Output of a DFT surrogate for known or invented materials (not first-principles results).

ML-DFT-r2SCAN run on Y4Mg3Ru2 (space group P2/m) finished: reflectance (650 nm) = 55.9 %
ML-DFT-r2SCAN run on Y6Tl2Cu6Pd (space group Pm) finished: reflectance (650 nm) = 57.0 %
ML-DFT-r2SCAN run on SrMg5Si3 (space group Cmcm) finished: reflectance (650 nm) = 52.4 %
ML-DFT-r2SCAN run on ScTa3Ru4 (space group Pmmm) finished: reflectance (650 nm) = 47.8 %
ML-DFT-r2SCAN run on ScAgSn (space group P63mc) finished: reflectance (650 nm) = 54.8 %
ML-DFT-r2SCAN run on Sc2ZnAuC (space group P4/mmm) finished: reflectance (650 nm) = 42.9 %
ML-DFT-r2SCAN run on SrYGa4 (space group F-43m) finished: reflectance (650 nm) = 59.4 %
ML-DFT-r2SCAN run on Ba2Ag5Cu4 (space group Fmmm) finished: reflectance (650 nm) = 63.6 %